Surrogate-model predictions

| crystal | functional | ideal work of separation [J/m2] |
|---|---|---|
| P63/mmc Os (10-10) with an I4/mmm NbPd3 (001) overlayer | ML-predicted r2SCAN+rVV10 | 5.9 |
| I4mm BaSrTi2O6 (100) [perovskite (110)] with a Pnma LaInO3 (100) overlayer | ML-predicted r2SCAN+rVV10 | 2.5 |